{"compound": "ZnNb4Si", "space_group": "P4/mcc", "method": "ML-r²SCAN", "daylight through a 10 nm film [%]": 16.8}
{"compound": "Cd2BAsF4", "space_group": "I41/a", "method": "ML-r2SCAN+rVV10", "cohesive energy [eV/atom]": 4.04}
{"compound": "AgK2CsF4", "space_group": "Cmcm", "method": "ML-r2SCAN + SOC", "conduction spin splitting coefficient α [eV Å]": 0.0000}
{"compound": "ordered ZnSe0.25S0.75", "space_group": "Pmn21", "method": "ML-r²SCAN", "largest clamped film e31f [C/m²]": 0.106}